Estimates for ideal, clean interfaces

Calculations on F-43m AlP(111)A on P-3m1 Pr2O3(0001) with ML-predicted r2SCAN+rVV10 yield a work of separation (WoS) of 1.87 J m-2.